Estimates, from a fitted model

Columns: ML-estimated band gap [eV]; ML-estimated thermal conductivity [W/(m K)]; ML-estimated bulk modulus K [gigapascals]; ML-estimated Debye temperature [K]; ML-estimated formation energy [eV per atom]
Sr3P6N6.8K1.2O6 (P-3) is 5.3, 3.1, 72, 450, -1.9
Ba3Sb2Te8 is 0.61, 0.61, 26.9, 162, -1.0
orthorhombic Tm0.9Lu0.1CrO3 (Pnma) is 3.2, 3.6, 203, 523, -3.2
La0.34Y0.66H3 is 2.3, 3.9, 75, 466, -0.62
K4TiO4 (P-1) is 4.1, 1.5, 39.2, 302, -2.3
KPrSiSe4 is 2.7, 0.9, 23.8, 187, -1.4
Hg3Y2(SCl4)2 (C2/m) is 3.7, 0.64, 24.4, 152, -1.6
KH3Ir2O3 is 1.3, 3.4, 58, 253, -0.8
Na2Tb15MoS28Ag3 is 2.0, 1.2, 74, 271, -1.9
SnS1.6Se0.4 is 1.9, 3.5, 31.7, 217, -0.52
LiAlS2 is 4.8, 10, 50, 420, -1.5
Mg2Si0.75Ge0.25 is 0.76, 4.0, 55, 546, -0.27
Sb1.72Te3Bi0.28 is 0.20, 1.2, 38.3, 166, -0.13
LiAl2CuSe4 is 3.1, 2.3, 60, 286, -1.0
CuO5Si2 is 3.6, 6.4, 72, 493, -2.6
EuCoO3 is 1.3, 5.9, 177, 441, -2.4